Surrogate-model predictions

Compound, Theory, Work of separation (WoS) [J/m2]
cubic beryllium selenide (110)/monoclinic gallium oxide (100), surrogate r²SCAN+rVV10, 0.28